Nd5Er9Pt6 [Cm]
functional: ML-r²SCAN
Drude plasma frequency: 1.7 eV

Y4Al7Ag2 [Imm2]
functional: ML-r²SCAN
Drude plasma frequency: 3.2 eV

tetragonal Al2GaCoCa [I4mm]
functional: ML-r²SCAN
Drude plasma frequency: 4.3 eV

orthorhombic AuCaGeTe3 [Cmcm]
functional: ML-r2SCAN+rVV10
Drude plasma frequency: 2.7 eV

MnFeCo24Pt9 [P4/mmm]
functional: ML-r²SCAN
Drude plasma frequency: 5.3 eV

cubic Rh3In2ScMg [Im-3m]
functional: ML-r²SCAN
Drude plasma frequency: 3.8 eV

Ta5V29Mo2Ru2 [P4/mmm]
functional: ML-r²SCAN
Drude plasma frequency: 5.0 eV

rhombohedral Au8Th4Ca [R-3]
functional: ML-r²SCAN
Drude plasma frequency: 2.7 eV

trigonal Ag2Zn9Mg33Y3 [P-3m1]
functional: ML-r²SCAN
Drude plasma frequency: 3.6 eV

Sr2Ag3Zn [Fmmm]
functional: ML-r²SCAN
Drude plasma frequency: 4.9 eV

tetragonal SnLa2Ge2 [P4/mbm]
functional: ML-r2SCAN, from the Fermi surface
direction-averaged plasma frequency: 3.2 eV

rhombohedral RuAlBeHf [R3m]
functional: ML-r²SCAN
Drude plasma frequency: 4.5 eV

orthorhombic In3Zr2Sc [Cmmm]
functional: ML-r²SCAN
Drude plasma frequency: 4.2 eV

trigonal Au2RhCu2Cr2Mn2 [P-3m1]
functional: ML-r²SCAN
Drude plasma frequency: 3.5 eV

orthorhombic Sn3Ta2Hf [Cmmm]
functional: ML-r²SCAN
Drude plasma frequency: 4.4 eV

Tc2Co3Al [Cmmm]
functional: ML-r²SCAN
Drude plasma frequency: 3.4 eV

hexagonal Fe3PtMg2 [P63/mmc]
functional: ML-r²SCAN
Drude plasma frequency: 3.7 eV

Ti5VAg4 [P4/mmm]
functional: ML-r²SCAN
Drude plasma frequency: 3.0 eV

orthorhombic AuAg6Mn8ZrMg8 [Pnma]
functional: ML-r²SCAN
Drude plasma frequency: 2.7 eV

YGa5IrPd2 [P4/nmm]
functional: ML-r²SCAN
Drude plasma frequency: 4.9 eV

rhombohedral PtSrLi2 [R3m]
functional: ML-r2SCAN, from the Fermi surface
direction-averaged plasma frequency: 2.9 eV

orthorhombic Zn4Au4Y3 [Immm]
functional: ML-r²SCAN
Drude plasma frequency: 4.5 eV

tetragonal Cu2MnTi [P4/mmm]
functional: ML-r²SCAN
Drude plasma frequency: 4.0 eV

hexagonal Nb3ScGe2 [P63/mmc]
functional: ML-r²SCAN
Drude plasma frequency: 3.3 eV